Estimated by a model fitted to DFT

Calculations on a defect pair of an arsenic-on-hafnium substitution and a tungsten-on-hafnium substitution in m-HfO2 with ML-predicted HSE06 hybrid DFT (remark: shallow levels aren't counted) yield a transition level above valence band (+2/0) of 3.06 eV.